Task: estimate the ML-HSE06 hybrid DFT result for a nitrogen atom occupying an oxygen lattice site (N<sub>O</sub>) in B<sub>2</sub>MgO<sub>4</sub> [I4<sub>1</sub>/a, #88] (remark: further charges may be stable).
Answer: (+/0) CTL above the VBM 1.09 eV

Task: estimate the ML-r2SCAN+rVV10 with HSE06 band edges result for Sc on Mg's site in MgGeSb2 [I-42d] (remark: further charges may be stable).
Answer: (+/0) CTL above the VBM 0.86 eV